Approximate values from a learned model for known or invented materials (not first-principles results):

Crystal, Symmetry, Theory, Remark, Predicted band gap [eV]
Cs₂Li₂CeNi₄, "C2/m, #12", ML-r²SCAN+rVV10, -, 0.0
Sc₂TiAl₃Ga₅Co₃Cu₂, "P2/m, #10", ML-r²SCAN, -, 0.0
elpasolite K₂NaLuF₆, -, ML-r²SCAN, -, 6.9
Nb₃SiS₆, "Pnma, #62", ML-r²SCAN+rVV10, -, 0.0
Cs₂HgSnTe₄, "I4̄2m, #121", ML-r²SCAN+rVV10, -, 1.0
La₆TbAs₂S₃, "C2/m, #12", ML-r²SCAN+rVV10, 4f levels left out, 0.0
Ac₃LaUGaS₄, "I4̄m2, #119", ML-r²SCAN, -, 0.0
MgZn₄AlGaO₈, "R3m, #160", ML-r²SCAN, -, 2.1